# Surrogate-model predictions (not simulated directly)

The (11-2) surface plane of MnGa$_{5}$ (C2/m) was studied in an ML model of the study of adsorption in HSE06 (starting from r2SCAN's structures), where its ΔE_H* (HSE06) equals -0.07 eV.